{"compound": "LiBe(SO4)F", "space_group": "P-1", "system": "at 300 K", "method": "ML-r²SCAN+U", "phonon thermal diffusivity [mm²/s]": 1.57}